# Predictions of a model fitted to DFT for materials that may not exist

Compound; Theory; Remark; Valence band offset of the film with respect to the substrate [eV]
P4/nmm ThOTe(001) on P-6m2 InSe(0001); ML-r2SCAN+rVV10 with HSE06 band edges; -; 0.14
Fm-3m SrO(100) on P-3m1 ZrS2(0001); ML-r2SCAN+rVV10 with HSE06 band edges; -; 0.56
HfSiO4(110) [I41/amd] grown on FeAs2(101) [Pnnm]; ML-r2SCAN+rVV10 with HSE06 band edges; -; -4.02
CaO(100) [Fm-3m] grown on Ge2ON2(110) [Cmc21]; ML-r2SCAN+rVV10 with HSE06 band edges; -; 0.00
P4/nmm WO3(001) on Pnma LaYO3(100); ML-r2SCAN+rVV10 with HSE06 band edges; -; -0.89
BeAl2O4(100) [Pnma] grown on GeSb2Te4(0001) [R-3m]; ML-r2SCAN+rVV10 with HSE06 band edges; -; -2.29
Cu2SiS3(010) [Cc] grown on SnTe(110) [Fm-3m], lattice match 2; ML-r2SCAN+rVV10 with HSE06 band edges; -; -0.95
KCl(100) [Fm-3m] grown on BaI2(100) [Pnma]; ML-r2SCAN+rVV10 with HSE06 band edges; -; -1.08
P2/c MgWO4(010) on P63/mmc MoSe2(0001); ML-r2SCAN+rVV10 with HSE06 band edges; -; -2.53
CaPtO3(010) [Cmcm] grown on MgSe2(100) [Pa-3]; ML-r2SCAN+rVV10 with HSE06 band edges; -; -0.59
Ba3V2O8(01-12) [R-3m] grown on ZnCl2(010) [Pna21]; ML-r2SCAN+rVV10 with HSE06 band edges; -; 0.33
BaZrO3(110) [Pm-3m] grown on PbF4(001) [I4/mmm]; ML-r2SCAN+rVV10 with HSE06 band edges; -; 2.79
KHoS2(0001) [R-3m] grown on MoTe2(0001) [P63/mmc], lattice match 2; ML-r2SCAN+rVV10 with HSE06 band edges; 4f levels left out; 0.70
Fm-3m NaBr(100) on Fm-3m LuN(100); ML-r2SCAN+rVV10 with HSE06 band edges; -; -3.30
Sb2Te3(0001) [R-3m] grown on Sr2Si(001) [Pnma]; ML-r2SCAN+rVV10 with HSE06 band edges; -; -0.19
Pca21 ZrO2(110) on C2/m SrBiO3(111); ML-r2SCAN+rVV10 with HSE06 band edges; -; -1.80